compound & symmetry & system & functional & result \\
\hline
Y3TaBr14 & P31m, No. 157 & - & ML-r²SCAN+rVV10 & vibrational free energy (100 K) 12.1 meV/atom \\
InTi4Te8 & R3m, No. 160 & - & ML-r²SCAN+rVV10 & volume 28.8 Å³ per atom \\
LiCuAg2Pd5 & P4/nmm & - & ML-r2SCAN & absorption of a small sphere in water (700 to 1350 nm) 5.38 μm²/μm³ \\
ZrMoS4 & P-6m2, No. 187 & - & ML-r²SCAN+rVV10 and r²SCAN & largest thickness coupling k2 0.11 % \\
Au3Sr4Sn & P-1, No. 2 & - & ML-r2SCAN & reflectance (633 nm) 54.4 % \\
La2RhNiSn4 & Amm2, No. 38 & - & ML-r2SCAN & elastic constant (C66) 40.1 GPa \\
MgPdCo2 & I4/mmm, No. 139 & - & ML-r2SCAN & hydrostatic bulk modulus 131 GPa \\
SbAs & Pbam, No. 55 & - & ML-r²SCAN+rVV10 & absorption of a small sphere in water (400 to 700 nm) 8.14 μm²/μm³ \\
Hf2ZrPtO8 & I-42m & - & ML-r2SCAN & largest thickness coupling k2 0.68 % \\
Hf9Al7Mo3N20 & I4/mmm, No. 139 & - & ML-r2SCAN & largest atomic moment 0.66 μB \\
HfNi3As4 & P-3m1 & - & ML-r²SCAN+rVV10 & lead of parallel spins over the best other order -1 meV per magnetic atom \\
Y2MoO6 & P212121 & (010) surface, from the bulk band edges & ML-r2SCAN & electron affinity 4.27 eV \\